Machine-learning estimates, not calculations

{"formula": "diamond cubic Si", "sg": "Fd-3m", "case": "single Si interstitial and Pd on the Si sublattice side by side", "xc": "ML-estimated HSE06", "pair binding energy (Pd_Si(0) + Si_i(+2) → Pd_Si–Si_i(+2)) [eV]": 1.8}
{"formula": "SiC", "sg": "P63mc", "case": "interstitial N diffusion, 4H, charge +1", "xc": "ML-predicted r2SCAN", "migration energy [eV]": 2.48}
{"formula": "zircon-type HfSiO4", "case": "nearest-neighbor pair of Y replacing a Si atom and an Al_Si substitution", "xc": "ML-HSE06", "remark": "shallow levels aren't counted", "position of the -1/-2 level above the VBM [eV]": 1.62}
{"formula": "m-HfO2", "case": "substitutional Re on the Hf sublattice paired with a F atom at an interstitial site", "xc": "ML-estimated HSE06", "neutral-state association energy [eV]": 2.76}
{"formula": "wurtzite GaN", "case": "Sn on the Ga site paired with substitutional Ta on the Ga sublattice", "xc": "ML-predicted HSE06", "binding energy (Fermi level at mid-gap) [eV]": -0.87}
{"formula": "HfZrO4", "sg": "Pc", "case": "Li on Zr's site next to W on Hf's site, an ordered alloy", "xc": "ML-estimated HSE06", "remark": "shallow levels aren't counted", "transition level above valence band (-2/-3) [eV]": 4.07}
{"formula": "rock-salt MgO", "case": "substitutional B on the Mg site in the first coordination shell of the In-on-Mg substitution", "xc": "ML-predicted HSE06", "binding energy at E_F = mid-gap [eV]": -0.06}
{"formula": "monoclinic ZrO2", "sg": "P21/c", "case": "complex of Sc replacing a Zr atom and a W atom occupying a Zr site", "xc": "surrogate HSE06", "remark": "shallow levels aren't counted", "-1/-2 level relative to the VBM [eV]": 5}
{"formula": "α-Al2O3", "case": "1NN complex of N occupying one O site with Mn substituting for Al", "xc": "ML-predicted HSE06", "energy lowering upon pairing, Mn_Al(+1) + N_O(+2) → Mn_Al–N_O(+3) [eV]": 0.29}
{"formula": "GaAs", "case": "+1 state of mobile interstitial Re, zinc-blende", "xc": "surrogate r2SCAN", "energy barrier for diffusion (excluding formation) [eV]": 1.15}
{"formula": "quartz-type GeO2", "case": "substitutional Li on the Ge site and the C_i defect side by side", "xc": "surrogate HSE06", "energy gain upon Li_Ge(-1) + C_i(+2) → Li_Ge–C_i(+1) [eV]": 4.78}
{"formula": "wurtzite AlN", "case": "W at an Al site paired with a Cl atom at an interstitial site", "xc": "estimated HSE06", "complex binding energy, W_Al(-1) + Cl_i(-1) → W_Al–Cl_i(-2) [eV]": 0.79}